Estimated by a model fitted to DFT

beta-Ga2O3, O in place of one Ga atom paired with a Li atom at an interstitial site by ML-estimated HSE06 (remark: shallow levels aren't counted) → ε(+2/+1) referenced to the valence band edge 1.94 eV
hexagonal La2O3, Cl_i interstitial paired with a hydrogen interstitial by ML-estimated HSE06 → charge-neutral pair binding energy 2.93 eV
bulk 2H-MoS2, Mg on Mo's site next to a vacancy of Mo by ML-estimated HSE06 → binding energy of the complex formed via Mg_Mo(-2) + v_Mo(-1) → Mg_Mo–v_Mo(-3) 0.74 eV
diamond-cubic Ge (Fd-3m), complex of C replacing a Ge atom and Se on the Ge site by ML-predicted HSE06 → binding energy, neutral complex from neutral partners 0.44 eV
zircon, ZrSiO4, Ta_i in the +3 charge state by ML-r2SCAN → migration energy 0.63 eV
baddeleyite (ZrO2), yttrium replacing a zirconium atom beside substitutional magnesium on the zirconium sublattice by surrogate HSE06 → reaction energy gain for Mg_Zr(+1) + Y_Zr(0) → Mg_Zr–Y_Zr(+1) 0.9 eV
rutile SnO2, Fe on the Sn site next to a La_Sn substitution by ML-predicted HSE06 → binding energy of the complex formed via Fe_Sn(+1) + La_Sn(0) → Fe_Sn–La_Sn(+1) 0.92 eV
bulk hexagonal BN, magnesium in place of one boron atom beside a Ga_N substitution by surrogate HSE06 (remark: shallow levels aren't counted) → position of the -2/-3 level above the VBM 5.35 eV
4H-SiC, Fe on Si's site next to Ge on Si's site by ML-HSE06 → binding energy of the pair in charge state 0 0.01 eV
cubic ZnTe, Al atom occupying a Zn site paired with Ti substituting for Zn by ML-estimated HSE06 → binding energy (Fermi level at the valence band's top) -0.54 eV
wurtzite GaN (P63mc), nearest-neighbor pair of Lu substituting for Ga and substitutional Al on the Ga sublattice by ML-HSE06 → binding energy (Fermi level at the conduction band's bottom) 0.02 eV
ZB GaAs, one In atom in place of a host Ga atom immediately neighbouring C on the Ga sublattice by ML-predicted HSE06 → association energy for C_Ga(+1) + In_Ga(0) → C_Ga–In_Ga(+1) 0.15 eV